Surrogate-model predictions

Pm(0001) on Al5C3N(0001)
functional: ML-predicted r2SCAN+rVV10
remark: this method failed a lab check: work of separation
ideal work of separation (W_sep): 1.8 J m⁻²

CoGe(100) on VB2(10-12)
functional: ML-predicted r2SCAN+rVV10
ideal work of separation (W_sep): 3.6 J m⁻²

La(111)/tugarinovite-structured MoO2(−101)
functional: ML-predicted r2SCAN+rVV10
remark: this method has passed no lab check, and failed one on pairs that react
separation work: 3.2 J m⁻²

Pm-3m MgAg(110) on P63/mmc Ti(0001)
functional: ML-predicted r2SCAN+rVV10
ideal work of separation (W_sep): 2.8 J m⁻²

Ti8C5(0001) on Ni(111)
functional: ML-predicted r2SCAN+rVV10
ideal work of separation (W_sep): 5.2 J m⁻²

Pm-3m NdHg(100) on I41/amd YSi2(101)
functional: ML-predicted r2SCAN+rVV10
ideal work of separation (W_sep): 2.6 J m⁻²

Ti2GaC(10-10) on ZrW2(110)
functional: ML-predicted r2SCAN+rVV10
ideal work of separation (W_sep): 3.7 J m⁻²

TiAl(101) on MgWO4(010)
functional: ML-predicted r2SCAN+rVV10
remark: this method failed a lab check: work of separation
ideal work of separation (W_sep): 1.5 J m⁻²